Task: estimate the ML-r2SCAN+rVV10 result for Zr(0001) on Ta2B(101) (CuAl2 structure) (remark: this method failed a lab check).
Answer: separation work 4.34 J m-2

Task: estimate the ML-r2SCAN result for Cd₄TeS₃ (space group R3m, no. 160).
Answer: electron band mass 0.135 m0

Q: What does ML-HSE06 give for amorphous Ge40Mg14Te46 (remark: a learned potential made the glass)?
A: The predicted band gap (tail states excluded) is 1.51 eV.

Task: estimate the ML-HSE06 on a learned potential's paths result for vacancy-mediated S self-diffusion in PtGeS (space group Pca2₁, no. 29) (ion charge: -2, path: the easiest).
Answer: activation energy for migration 2.66 eV

Q: What does ML-r2SCAN with hybrid band edges give for a-Sc₀.₈Nb₀.₂O₁.₇ deposited on Ga₂AsP (remark: a learned potential made the glass; this method failed a lab check)?
A: The band offset CBM(Sc₀.₈Nb₀.₂O₁.₇) − CBM(Ga₂AsP) is 1.03 eV.

Q: What does ML-r2SCAN give for Pt₂Ge (space group Pnma, no. 62)?
A: The plasma energy ħω_p is 4.00 eV.

Q: What does ML-r2SCAN give for a neutral vacancy on the N sublattice (V_N) in TiTa₂N (space group Cmc2₁, no. 36) (at the N-rich extreme)?
A: The ΔEf is 4.07 eV.

Task: estimate the ML-r2SCAN+rVV10 result for monolayer GeS on As(01-12).
Answer: unrelaxed work of adhesion 0.40 J m-2

Task: estimate the ML-r2SCAN result for glassy Sn₀.₆Si₀.₂₂La₀.₁₈O₁.₉₁ (remark: a learned potential made the glass).
Answer: zero-frequency dielectric constant 13.8

Task: estimate the ML-HSE06 result for C₁₃H₂₂O₅ (space group P1̄, no. 2).
Answer: high-frequency dielectric constant ε∞ 2.38

Task: estimate the ML-r2SCAN result for Mg4Sc5Nb2Al6Cu (space group Cm).
Answer: intrinsic resistivity at 300 K 88 μΩ cm

Q: What does ML-r2SCAN with HSE06 band edges give for Eu on the Y site (Eu_Y) in YWN₃ (space group C2/c, no. 15) (remark: further charges may be stable)?
A: The acceptor level (0/-) above Ev is 2.30 eV.

Q: What does ML-r2SCAN give for a dilute Co solute in Ir (space group Fm-3m)?
A: The solution energy relative to the elemental solute is 0.12 eV.

Q: What does ML-r2SCAN+rVV10 give for NaIrSe₂ (space group P3̄m1, no. 164)?
A: The predicted band-gap energy is 1.07 eV.

Task: estimate the ML-r2SCAN result for the HfAl₄SnO₁₀ (010) surface (space group P2₁/c, no. 14).
Answer: IP 7.33 eV

Q: What does ML-r2SCAN give for ZnRh₂S₃ (space group P2₁/m, no. 11)?
A: The formation energy is -0.57 eV/atom.

Task: estimate the ML-r2SCAN+rVV10 with HSE06 band edges result for La₂O₂Te(103) on top of NaI(100).
Answer: band offset VBM(La₂O₂Te) − VBM(NaI) 1.86 eV

Task: estimate the ML-r2SCAN result for AuTaTe₅ (space group Cmcm, no. 63).
Answer: intrinsic resistivity at 300 K 72 μΩ cm

Task: estimate the ML-r2SCAN+rVV10 result for CuAu(101) on N-terminated TaN(0001) (tungsten carbide structure) (remark: this method failed a lab check).
Answer: separation work 2.16 J m-2

Q: What does ML-r2SCAN+rVV10 give for the (010) surface of YZrNbO6 (space group Pban)?
A: The IP is 7.60 eV.

Q: What does an ML model of a dielectric-dependent hybrid+SOC give for PbHf0.25Ge0.75O3/NaTa0.25Sb0.75O3 on LaAlO3(001) (remark: this method failed a lab check)?
A: The band offset VBM(PbHf₀.₂₅Ge₀.₇₅O₃) − VBM(NaTa₀.₂₅Sb₀.₇₅O₃) is 1.80 eV.

Q: What does ML-r2SCAN give for the CsSnBO₃ (201) surface (space group P2₁3, no. 198)?
A: The surface energy γ is 0.34 J m-2.

Task: estimate the ML-r2SCAN result for Ba₄Mg₅Ir (space group I4/mmm, no. 139).
Answer: plasma energy ħω_p 2.77 eV

Task: estimate the ML-r2SCAN result for Sr₂₄VTi₇O₄₈ (space group P1̄, no. 2).
Answer: bulk modulus K 100 GPa

Q: What does ML-r2SCAN give for Fe₃Co₂SiRu₆ (space group P422, no. 89)?
A: The intrinsic resistivity at 300 K is 50 μΩ cm.

Q: What does ML-r2SCAN with HSE06 band edges give for PdTe2 on SiGe(001) (remark: this method failed a lab check)?
A: The Ec − EF at the interface is 0.65 eV.

Q: What does ML-r2SCAN+rVV10 give for amorphous Ge23S26Te51 (remark: a learned potential made the glass)?
A: The mass density (ρ) is 4.59 g/cm³.

Q: What does ML-r2SCAN+rVV10 give for amorphous Si82Ba13La5 oxide (remark: a learned potential made the glass)?
A: The modulus of elasticity is 59 GPa.

Task: estimate the ML-r2SCAN result for Mg₂HgCdS₄ (space group P4̄2m, no. 111).
Answer: effective hole mass 1.10 m0

Task: estimate the ML-r2SCAN result for Hf₈Fe₄Co₉Ir₂Ru (space group P4mm, no. 99).
Answer: bulk modulus K 184 GPa

Q: What does ML-r2SCAN give for Sr2Ca2Pd2Au3 (space group P-3m1)?
A: The predicted band-gap energy is 0.00 eV.

Task: estimate the ML-r2SCAN+rVV10 with HSE06 band edges result for P6/mmm LaZn5(10-10) on Cmce Ba2PdF6(100) (remark: this method failed a lab check).
Answer: Ec − EF at the interface 0.92 eV